Surrogate-model predictions

{"compound": "monoclinic ZrO2", "system": "nearest-neighbor pair of a C interstitial and In at a Zr site", "method": "ML-estimated HSE06", "remark": "shallow levels aren't counted", "transition level above valence band (-1/-2) [eV]": 3.83}
{"compound": "2H-MoS2", "space_group": "P63/mmc", "system": "Fe on Mo's site next to Na on Mo's site", "method": "surrogate HSE06", "remark": "shallow levels aren't counted", "-1/-2 level, VBM-referenced [eV]": 0.73}
{"compound": "α-Al2O3", "space_group": "R-3c", "system": "Sb_Al-Sc_Al pair", "method": "ML-HSE06", "remark": "shallow levels aren't counted", "thermodynamic charge transition level (0/-2) from the valence band [eV]": 6.74}
{"compound": "α-quartz SiO2", "space_group": "P3221", "system": "interstitial Cr atom and As on the Si sublattice side by side", "method": "surrogate HSE06", "remark": "shallow levels aren't counted", "+3/+2 level relative to the VBM [eV]": 0.89}
{"compound": "c-Si", "system": "Ag substituting for Si adjacent to the S-on-Si substitution", "method": "ML-predicted HSE06", "remark": "shallow levels aren't counted", "energy of the +1/0 transition above the valence band top [eV]": 0.41}